Er4 Fe1 In2 Ni2 Zn2 (Cmce) by ML-r²SCAN => ε_2 at 633 nm 19.2
Ba5PdSn4 (P4/mmm) by ML-r²SCAN => ε_2 at 633 nm 11.4
Au4 Ba2 Mn3 Sn1 (P2/m) by ML-r²SCAN => ε_2 at 633 nm 15.3
Al3 Au4 Mg1 Sr2 (Pm) by ML-r²SCAN => ε_2 at 633 nm 14.6
Ba2PdPt2Zr (Ibam) by ML-r²SCAN => ε_2 at 633 nm 13.3
Ca1 In1 La1 Pd1 (F4̄3m) by ML-r²SCAN => ε_2 at 633 nm 12.8
Ag1 Ca2 Zn3 (Cm) by ML-r²SCAN => ε_2 at 633 nm 17.7
In1 Mg1 Mn2 (Pmmm) by ML-r²SCAN => ε_2 at 633 nm 18.9
Hf2Mg2Si8Ir3Ru3 (Pmm2) by ML-r²SCAN => ε_2 at 633 nm 16.2
Ir9 La4 Ru3 W3 (P4̄2m) by ML-r²SCAN => ε_2 at 633 nm 31.7
Sc4 Sn1 Zr3 (R3̄m) by ML-r²SCAN => ε_2 at 633 nm 18.4
Ca3Mn2IrO9 (P-3m1) by ML-r²SCAN+U => ε_2 at 633 nm 4.9